Rough figures, taken from calculations and perturbed at random

Crystal  Space group  Case  Functional  Remark  Result
α-quartz SiO2  P3221  S occupying one O site and Mg occupying one Si site side by side  approximate HSE06  -  transition level below conduction band (-1/-2) 3.39 eV
monoclinic ZrO2  -  Ca-on-Zr substitution adjacent to a single Cl atom replacing O  approximate HSE06  the host may rearrange around Ca_Zr–Cl_O(+3); Ca_Zr–Cl_O(+3) may not be converged; the host may rearrange around Ca_Zr–Cl_O(+2); a lower state of Ca_Zr–Cl_O(+2) may be missing  distance of the +3/+2 level below the conduction band 4.23 eV